Properties predicted by machine learning for materials that may not exist

At the ML-r2SCAN with HSE06 band edges level, a film of Nb₃Pb on AlN(0001) (remark: this method failed a lab check) shows a barrier height ΦBn of 2.41 eV.
According to ML-r2SCAN with HSE06 band edges, a film of La₄Rh₃ on Si(110) (remark: this method failed a lab check) has a barrier height ΦBn of 0.44 eV.